Read every value below as a machine-learned estimate of what the stated method would give, not as a calculation or measurement. Some random noise has been added.

This section concerns Ag substituting for Al adjacent to Si on the N sublattice in wurtzite AlN, whose pair stabilization energy (energy saved by combining two neutral defects into a neutral complex) in ML-predicted HSE06 is 3.1 eV.
With the ML-predicted r2SCAN+rVV10 functional, the work of separation for the Ag(111)/TaN-ended Ta2N(11-21) (ε-Fe2N structure) interface with 1.4e15 atoms/cm² of O (remark: this method has passed no lab check, and failed one on pairs that react) works out to 0.74 J/m².
When a layer of CoAl(110) on a substrate of Co-ended CoSi(111) (FeSi structure) with an amount of Cl equivalent to 1/2 ML sandwiched between them (remark: this method has passed no lab check, and failed one on pairs that react) is treated with ML-predicted r2SCAN+rVV10, the relaxed separation work is about 0.48 J/m2.
For reference, the ML-predicted r2SCAN bulk-to-interface segregation energy for N substituting for Si where Au (fcc) meets Si(111) (remark: an idealized interface) is -1.2 eV.
Q: What is the ML-predicted HSE06 pair binding strength (energy by which the neutral pair lies below its separate neutral constituents) for silicon containing a single Nb interstitial and the La_Si substitutional defect as nearest neighbours? A: 2.40 eV.
Within the ML-predicted HSE06 approximation, the binding energy (separated minus paired, all defects neutral) for the H_N substitutional defect with Sb at a site normally held by N as its nearest neighbour in wurtzite AlN takes the value 1.0 eV.
[ML-predicted r2SCAN] The relaxed work of separation (cost per unit area of detaching the film, with the impurity on the more favourable face) for the Cu(111)/TiN(110) (rock salt structure) boundary decorated with a sheet density of 6.3e14 P atoms per cm² (remark: not checked against measurements) is about 2.1 J/m².
The interfacial segregation energy (energy at the preferred interface site, taking the semiconductor interior as zero) obtained with ML-predicted r2SCAN for substitutional C placed at the TiSe (relaxed from COD 1538229)-on-Si(001) interface (remark: an idealized interface) is about -1.0 eV.
Within ML-predicted HSE06, the neutral-state binding energy for the S interstitial trapped at the V_Sb defect in GaSb comes to 3.8 eV.
The short answer is that the ML-predicted r2SCAN relaxed work of adhesion for an overlayer of Co(0001) on X2 oxyorthosilicate-type Y2SiO5(001) with a sheet density of 1.3e15 Mg atoms per cm² at the buried interface (remark: not checked against measurements) is 0.9 J/m2.
